These calculated values have been blurred a little, so none is exact.

We consider a V_As-V_B pair in cubic BAs (No. 216) (remark: v_As–v_B(-1) can rearrange into a lower defect; v_As–v_B can rearrange into a lower defect), for which the approximate HSE transition level above valence band (0/-1) is 0.86 eV.
For a system consisting of Al- or Ga-site Ge at the Al0.25Ga0.75N-on-GaN(0001) interface (2.85×10¹⁴ per cm²), the approximate HSE partition energy (inside Al0.25Ga0.75N less inside GaN) is 0.1 eV.
Note on a C_Si-V_Si pair in beta-Si3N4 (No. 176) (remark: the host may rearrange around C_Si–v_Si(-1); the host may rearrange around C_Si–v_Si(-2); C_Si–v_Si can rearrange into a lower defect): transition level above valence band (-1/-2) with approximate r²SCAN is 1.66 eV.
For the binding energy (positive if they attract) (Fermi level at the valence band's top) of a Cl_C-C_i pair in 4H-SiC (remark: Cl_C–C_i(+1) has rearranged away from the named sites), approximate HSE yields about -2.1 eV.
Result for an O_N-Si_B pair in c-BN, approximate PBE0 level, transition level above valence band (+2/0): about 4.25 eV.
Checked the approximate dielectric-dependent hybrid with spin–orbit coupling hole barrier from the first layer into the second for the β-Al1.25In0.5Ga0.25O3/β-(Al0.75In0.25)2O3 heterojunction, (001) orientation, at the in-plane lattice constant of β-Al0.5Ga1.5O3 (remark: this method failed a lab check: barrier for holes) and got about 0.0 eV.
Entry for a Si_Zr-O_i pair in monoclinic ZrO2 (No. 14): approximate HSE binding energy (positive if they attract) (between neutral defects) = 1.17 eV.
Estimated segregation energy at the deepest site for Sr in Ti at 850 K (approximate r²SCAN): -0.77 eV.
The entry for Zn in place of Al or Ga at the interface of AlAs on GaAs(001) (1.56×10¹⁴ per cm²) records the approximate HSE segregation energy (from the interior of GaAs) as 0.03 eV.
For reference, the approximate HSE top of the highest hop in which the guest moves for vacancy-mediated C diffusion on the O sublattice in HfO2 (No. 29, polar orthorhombic, q = 0) is 1.2 eV.
